Machine-learning estimates, not calculations

| crystal | space group | system | method | remark | result |
|---|---|---|---|---|---|
| HfO2 | #29 | Mo_Hf–Ti_Hf | ML-predicted HSE06 hybrid DFT | - | binding energy for neutral defects (positive if bound) 0.08 eV |
| AlN | #186 | diffusion of interstitial Bi, wurtzite, q=+2 | surrogate HSE06 hybrid DFT | - | migration barrier 1.54 eV |
| Si-I | - | C_i–Si_i | estimated HSE06 hybrid DFT | shallow levels aren't counted | (1+/0) donor level above the valence band 0.57 eV |
| zinc-blende GaAs | F-43m | Br on As's site next to N on As's site | estimated HSE06 hybrid DFT | - | binding energy for neutral defects (positive if bound) 0.3 eV |
| Cu2O | #224 | diffusion of interstitial W, cuprite, q=+6 | ML-predicted r2SCAN meta-GGA | - | migration barrier 1.5 eV |
| bixbyite In2O3 | - | Ga_In–Li_In | ML-estimated HSE06 hybrid DFT | shallow levels aren't counted | (1+/0) donor level below the conduction band 1.88 eV |
| bixbyite Y2O3 | - | Ca_Y–Zn_Y | estimated HSE06 hybrid DFT | - | binding energy for (Ca_Y–Zn_Y)[1+] from Ca_Y[0] + Zn_Y[1+] (positive if bound) 0.86 eV |
| zinc-blende GaSb | F-43m | Cu on Ga's site next to Te on Sb's site | ML-HSE06 hybrid DFT | - | binding energy for (Cu_Ga–Te_Sb)[1−] from Cu_Ga[2−] + Te_Sb[1+] (positive if bound) 0.7 eV |